Estimates for ideal, clean interfaces

Calculations on C15 HfMo₂(110) covered by trigonal Ni₂In₃(0001) with ML-r²SCAN+rVV10 yield a work of separation W_sep of 3.4 J/m^2.

With ML-r²SCAN+rVV10, we obtain for monoclinic Cu₂GeS₃(010) covered by spinel MgSc₂S₄(110) a work of separation W_sep of 0.7 J/m^2.

With ML-r²SCAN+rVV10, we obtain for Pmmn Cu3Ge(100) on C2/c CaAl4O7(100) (remark: this method failed a lab check: work of separation) a work of separation W_sep of 0.7 J/m^2.

Calculations on P-AuBr(001) covered by cubic ScAl₃(111) with ML-r²SCAN+rVV10 (remark: this method failed a lab check: work of separation) yield a work of separation W_sep of 0.5 J/m^2.

Calculations on cubic TlBr(100) covered by hexagonal WN(0001) with ML-r²SCAN+rVV10 (remark: this method failed a lab check: work of separation) yield a work of separation W_sep of 0.8 J/m^2.

With ML-r²SCAN+rVV10, we obtain for trigonal Sm₂O₂S(0001) covered by tetragonal TiAl(110) (remark: this method failed a lab check: work of separation) a work of separation W_sep of 1.6 J/m^2.

With ML-r²SCAN+rVV10, we obtain for tetragonal AgYTe₂(001) covered by cubic LiCl(100) a work of separation W_sep of 0.4 J/m^2.

With ML-r²SCAN+rVV10, we obtain for hexagonal WB₂(0001) covered by fcc Cu(100) a work of separation W_sep of 4.5 J/m^2.

Calculations on monoclinic TiO(201) covered by tetragonal Hf₃Te₂(001) with ML-r²SCAN+rVV10 yield a work of separation W_sep of 0.7 J/m^2.

With ML-r²SCAN+rVV10, we obtain for F-43m GaP(110) on Pa-3 MgSe2(110) a work of separation W_sep of 0.9 J/m^2.

With ML-r²SCAN+rVV10, we obtain for orthorhombic V₃B₄(001) covered by orthorhombic BiTi₈O₇(010) a work of separation W_sep of 3.7 J/m^2.

Calculations on rhombohedral Ni₃Se₂(011̄2) covered by hexagonal Re(0001) with ML-r²SCAN+rVV10 yield a work of separation W_sep of 2.7 J/m^2.

With ML-r²SCAN+rVV10, we obtain for P63/mmc Ho(10-11) on Pm-3n Nb3Sn(111) a work of separation W_sep of 3.1 J/m^2.

With ML-r²SCAN+rVV10, we obtain for hexagonal Hf(101̄0) covered by WC-type MoP(101̄0) a work of separation W_sep of 4.4 J/m^2.

Calculations on Pnma TiSi(001) on Pbam Y4C5(110) with ML-r²SCAN+rVV10 yield a work of separation W_sep of 2.8 J/m^2.

With ML-r²SCAN+rVV10, we obtain for Pm-3m YMg(110) on I-4 ZnAl2Se4(100) (remark: this method failed a lab check: work of separation) a work of separation W_sep of 1.4 J/m^2.